A fitted model's guesses (not first-principles results):

With ML-r2SCAN+rVV10, we obtain for Zn₃In₂Se₆ (2L) (remark: this method failed a lab check) a work of adhesion (W_ad) of 0.352 J m-2.
Calculations on YAgP₂Se₆ (2L) with ML-r2SCAN+rVV10 (remark: this method failed a lab check) yield a work of adhesion (W_ad) of 0.249 J m-2.
With ML-r2SCAN+rVV10, we obtain for TiTe (2L) (remark: this method failed a lab check) a work of adhesion (W_ad) of 0.397 J m-2.
With ML-r2SCAN+rVV10, we obtain for bilayer FeSiTe3 (remark: this method failed a lab check) a work of adhesion (W_ad) of 0.293 J m-2.
Calculations on SnI₂ (2L) with ML-r2SCAN+rVV10 (remark: this method failed a lab check) yield a work of adhesion (W_ad) of 0.186 J m-2.
Calculations on bilayer Sb3Se4 with ML-r2SCAN+rVV10 (remark: this method failed a lab check) yield a work of adhesion (W_ad) of 0.335 J m-2.
Calculations on BiAsS₃ (2L) with ML-r2SCAN+rVV10 (remark: this method failed a lab check) yield a work of adhesion (W_ad) of 0.277 J m-2.
Calculations on SnTe (2L) with ML-r2SCAN+rVV10 (remark: this method failed a lab check) yield a work of adhesion (W_ad) of 0.387 J m-2.
Calculations on bilayer MnPS4 with ML-r2SCAN+rVV10 (remark: this method failed a lab check) yield a work of adhesion (W_ad) of 0.256 J m-2.
Calculations on SnIn₂Se₄ (2L) with ML-r2SCAN+rVV10 (remark: this method failed a lab check) yield a work of adhesion (W_ad) of 0.337 J m-2.
With ML-r2SCAN+rVV10, we obtain for MnScS₃ (2L) (remark: this method failed a lab check) a work of adhesion (W_ad) of 0.343 J m-2.
Calculations on bilayer VTe2I2 with ML-r2SCAN+rVV10 (remark: this method failed a lab check) yield a work of adhesion (W_ad) of 0.236 J m-2.